ML-r²SCAN with HSE06 band edges gives NbO on top of ZnO(101̄0) (remark: this method failed a lab check) an electron Schottky barrier of -0.04 eV. ML-r²SCAN with HSE06 band edges gives Au3In on AlGaN2(0001) (remark: this method failed a lab check) an electron Schottky barrier of 1.66 eV. ML-r²SCAN with HSE06 band edges predicts that ZrPd₃ on top of diamond(111) (remark: this method failed a lab check) has an electron Schottky barrier of 4.21 eV. ML-r²SCAN with HSE06 band edges predicts that Nb₃Pt on top of ZnO(101̄0) (remark: this method failed a lab check) has an electron Schottky barrier of -0.11 eV. ML-r²SCAN with HSE06 band edges predicts that VP₄ on top of α-Ga₂O₃(0001) (remark: this method failed a lab check) has an electron Schottky barrier of 1.39 eV. ML-r²SCAN with HSE06 band edges predicts that Rh₃Te₂ on top of Ga₂AsSb(001) (remark: this method failed a lab check) has an electron Schottky barrier of 0.27 eV. ML-r²SCAN with HSE06 band edges gives MgRh on top of GaN(0001̄) (remark: this method failed a lab check) an electron Schottky barrier of 1.47 eV. ML-r²SCAN with HSE06 band edges gives Zr₃Cu₄Si₂ on top of β-Ga₂O₃(100) (remark: this method failed a lab check) an electron Schottky barrier of 0.14 eV.